Estimates from a network trained on simulations for possibly hypothetical materials (not simulated directly):

BaScAg2Cu2 in P-3m1 was studied in ML-r²SCAN, where its formation energy equals -0.12 eV per atom.